* Rb3Np3Cl10F5 (P21), Rb vacancy migration, ion charge: 2, path: the easiest: ML-HSE06 on a learned potential's paths migration barrier E_m 0.70 eV
* Li2CdSiSe2S2 (C2), diffusion of interstitial Li, ion charge: 1, path: the easiest: ML-HSE06 on a learned potential's paths migration barrier E_m 0.37 eV
* Al2BAs (P1), diffusion of interstitial As, path: the easiest: ML-HSE06 on a learned potential's paths migration barrier E_m 0.83 eV
* Pb2MnSbO6 (P21/m), Pb migration by the vacancy mechanism, charge: 2, path: the easiest: ML-HSE06 on a learned potential's paths migration barrier E_m 2.20 eV